Estimated by a model fitted to DFT

CaCu5-type ThIr5 (0001) deposited on cementite-type Cr3C (010)
functional: surrogate r²SCAN+rVV10
work of separation: 6.81 J/m²